{"compound": "gold in copper at 650 K", "method": "ML-r²SCAN", "grain-boundary segregation free energy ΔG_seg [eV]": -0.33}
{"compound": "molybdenum in nickel at 750 K", "method": "ML-r²SCAN", "grain-boundary segregation free energy ΔG_seg [eV]": -0.28}